Estimated by a model fitted to DFT

According to surrogate r2SCAN+rVV10, SiSe₂(010) with a ScGe(010) overlayer (remark: this method failed a lab check: work of separation) has a work of separation of 0.6 J/m2. According to surrogate r2SCAN+rVV10, Fm-3m TiN(100) on Pm-3m RuAl(110) has a work of separation of 2.8 J/m2.